{"compound": "BiAt3", "space_group": "P-31m", "method": "ML-r²SCAN and r²SCAN+rVV10", "ε∞": 8.2}